1. (1 1 0)-oriented C₁₂H₆Br₂Cu₂CoN₈ surface in No. 15, from the bulk band edges: ML-DFT-HSE06 electron affinity 4.36 eV
2. Cu₃ZnY₂ in No. 25: ML-DFT-r2SCAN hydrostatic bulk modulus 79 GPa